Estimated by a model fitted to DFT

Im$\bar{3}$m Na(111) grown on Fm$\bar{3}$m Ag(111); estimated r2SCAN+rVV10; interfacial work of separation 1.1 J m-2
B-terminated CuAl2-structured W$_{2}$B(001) covered by Zr(0001); estimated r2SCAN+rVV10 (remark: this method has passed no lab check, and failed one on pairs that react); interfacial work of separation 4.72 J m-2
Fmmm Cs$_{2}$P$_{3}$(111) grown on P$\bar{3}$m1 SrMg$_{2}$As$_{2}$(10$\bar{1}$1); estimated r2SCAN+rVV10; interfacial work of separation 0.37 J m-2
I4/m Nb5Se4(100) on Imma BaPbO3(001); estimated r2SCAN+rVV10 (remark: this method failed a lab check: work of separation); interfacial work of separation 2.14 J m-2
P2$_{1}$/c Ca$_{3}$WO$_{6}$(010) grown on P$\bar{4}$m2 Si$_{3}$Ge(112) [diamond structure (110)]; estimated r2SCAN+rVV10; interfacial work of separation 1.92 J m-2
I4/mmm Pt$_{2}$Si(101) grown on P6$_{3}$/mmc Ti$_{2}$GaC(0001); estimated r2SCAN+rVV10; interfacial work of separation 4.43 J m-2
P42/mnm RuO2(100) on P63/m PrBr3(10-10); estimated r2SCAN+rVV10 (remark: this method failed a lab check: work of separation); interfacial work of separation 0.74 J m-2
I4/mmm Sr2TiO4(110) on I4/mmm Sr2ZnN2(110); estimated r2SCAN+rVV10; interfacial work of separation 1.44 J m-2
P6$_{3}$/mmc Be(0001) grown on Fm$\bar{3}$m K$_{2}$S(111); estimated r2SCAN+rVV10 (remark: this method failed a lab check: work of separation); interfacial work of separation 0.42 J m-2
Pnma FeB(110) grown on Fm$\bar{3}$m GdSb(100); estimated r2SCAN+rVV10; interfacial work of separation 2.32 J m-2
Pm$\bar{3}$m TmAu(111) grown on Cmc2$_{1}$ Si$_{2}$N$_{2}$O(010); estimated r2SCAN+rVV10 (remark: this method failed a lab check: work of separation); interfacial work of separation 3.11 J m-2
P$\bar{3}$m1 Pr$_{2}$O$_{3}$(0001) grown on Pnnm CaCl$_{2}$(010); estimated r2SCAN+rVV10; interfacial work of separation 0.63 J m-2
B-type pentoxide-structured Ta$_{2}$O$_{5}$(110) covered by Pb(001); estimated r2SCAN+rVV10 (remark: this method failed a lab check: a work of adhesion's change between two substrates); interfacial work of separation 0.63 J m-2
I4/mmm VNi$_{3}$(112) grown on P2$_{1}$/c HfO$_{2}$(10$\bar{1}$); estimated r2SCAN+rVV10 (remark: this method failed a lab check: work of separation); interfacial work of separation 2.09 J m-2
I4/mmm TiH$_{2}$(101) grown on I4/mmm NbGa$_{3}$(001); estimated r2SCAN+rVV10; interfacial work of separation 2.51 J m-2
P63/mmc Dy(10-11) on P4/mmm TaRu(110); estimated r2SCAN+rVV10; interfacial work of separation 3.49 J m-2
R$\bar{3}$m KErTe$_{2}$(10$\bar{1}$1) grown on I4/mcm KN$_{3}$(112); estimated r2SCAN+rVV10; interfacial work of separation 0.29 J m-2
Pmc2$_{1}$ ScAlN$_{2}$(110) [wurtzite (10-10)] grown on P4/nmm TmOI(001); estimated r2SCAN+rVV10; interfacial work of separation 0.39 J m-2
orthorhombic perovskite-structured LaGaO$_{3}$(010) covered by Ca(001); estimated r2SCAN+rVV10 (remark: this method failed a lab check: a work of adhesion's change between two substrates); interfacial work of separation 3.36 J m-2
I$\bar{4}$2d ZnCN$_{2}$(110) grown on C2/m In$_{2}$Ge$_{2}$O$_{7}$(010); estimated r2SCAN+rVV10; interfacial work of separation 1 J m-2
Fm$\bar{3}$m Pd(111) grown on R$\bar{3}$m CuInO$_{2}$(11$\bar{2}$0); estimated r2SCAN+rVV10 (remark: this method failed a lab check: work of separation); interfacial work of separation 1.92 J m-2
P6$_{3}$/mmc Tb(10$\bar{1}$0) grown on P6$_{3}$/mmc Al$_{5}$C$_{3}$N(0001); estimated r2SCAN+rVV10 (remark: this method failed a lab check: work of separation); interfacial work of separation 1.94 J m-2
P6/mmm LaGa$_{2}$(0001) grown on P6/mmm VB$_{2}$(10$\bar{1}$1); estimated r2SCAN+rVV10; interfacial work of separation 2.53 J m-2
I4/mmm In(101) grown on P4/mbm Mo$_{3}$B$_{2}$(100); estimated r2SCAN+rVV10; interfacial work of separation 3.04 J m-2
Pm-3m HoTl(110) on Cmcm Ta3N5(001); estimated r2SCAN+rVV10 (remark: this method failed a lab check: work of separation); interfacial work of separation 2.76 J m-2
P$\bar{3}$m1 Ni$_{2}$In$_{3}$(01$\bar{1}$1) grown on I4/mmm Na$_{4}$OI$_{2}$(001); estimated r2SCAN+rVV10 (remark: this method failed a lab check: work of separation); interfacial work of separation 0.29 J m-2
P$\bar{3}$m1 Ac$_{2}$O$_{3}$(0001) grown on Fd$\bar{3}$m Ge(111); estimated r2SCAN+rVV10; interfacial work of separation 1.15 J m-2
R$\bar{3}$m PtCoO$_{2}$(0001) grown on R$\bar{3}$ ZnTiO$_{3}$(10$\bar{1}$4); estimated r2SCAN+rVV10 (remark: this method failed a lab check: work of separation); interfacial work of separation 2.61 J m-2
P2$_{1}$/m Pt$_{6}$Si$_{5}$(001) grown on Fm$\bar{3}$m Co$_{2}$FeSi(111); estimated r2SCAN+rVV10; interfacial work of separation 4.18 J m-2
Im-3m W(100) on C2/m Ni3Sn4(20-1); estimated r2SCAN+rVV10; interfacial work of separation 3.91 J m-2
rhombohedral trifluoride-structured AlF$_{3}$(10$\bar{1}$0) covered by CuZn(110); estimated r2SCAN+rVV10 (remark: this method failed a lab check: a work of adhesion's change between two substrates); interfacial work of separation 0.22 J m-2
Pb(001) on Ti5Si3(10−10) (Mn5Si3 structure); estimated r2SCAN+rVV10 (remark: this method has passed no lab check, and failed one on pairs that react); interfacial work of separation 1.5 J m-2